Estimates from a network trained on simulations for possibly hypothetical materials.

Q: What does ML-r²SCAN+U give for SbSeVO6 [P-31c]?
A: The P-wave velocity V_P is 6.67 km s⁻¹.

Q: What does ML-r²SCAN give for TaFe3C [P4/mmm]?
A: The Young's modulus is 246 GPa.

Q: What does ML-HSE give for LiY2AgTe4 [P3m1]?
A: The predicted smallest direct gap is 2.28 eV.

Q: What does ML-r²SCAN give for YTaZn12Ag2 [I4_1/amd]?
A: The product of electrical resistivity ρ and carrier mean free path λ is 23.6 ×10⁻¹⁶ Ω m².